Machine-learning estimates, not calculations

Within surrogate HSE06, Cu on B's site next to Re on B's site in BN in F-43m (remark: shallow levels aren't counted) is found to have a transition level above valence band (+1/0) of 1.75 eV.

The Ti–Sn complex (Ti_Si–Sn_Si) in 4H-silicon carbide in P63mc was studied in ML-HSE06, where its binding energy (positive if they attract) (Sn_Si(0) + Ti_Si(0) → Sn_Si–Ti_Si(0)) equals -0.01 eV.

In on Hf's site next to Li on Hf's site in monoclinic HfO2 in P21/c was studied in estimated HSE06, where its binding energy (positive if they attract) (Fermi level at the conduction band's bottom) equals -0.49 eV.

Hf on Ga's site next to Se on As's site in zinc-blende GaAs in F-43m was studied in ML-predicted HSE06 (remark: shallow levels aren't counted), where its transition level above valence band (+2/0) equals 1.11 eV.